Values estimated by a neural network for possibly hypothetical materials (not first-principles results).

We ran ML-DFT (r2SCAN) on Al2 Ti1 V2 W3 Zr2 (No. 189) and found that its isochoric specific heat capacity (298 K) is 0.244 J/g·K.
We ran ML-r2SCAN+rVV10 on MgSb3H15C6SO4 (P-1) and found that its isochoric specific heat capacity (298 K) is 0.631 J/g·K.
We ran ML-DFT (r2SCAN) on Y<sub>2</sub>Pd<sub>2</sub>Si (yttrium palladium silicide) (No. 127) and found that its isochoric specific heat capacity (298 K) is 0.285 J/g·K.
When Li1 O36 P6 Se3 Ta3 Zr2 (No. 161) is calculated with ML-DFT (r2SCAN), the isochoric specific heat capacity (298 K) is 0.493 J/g·K.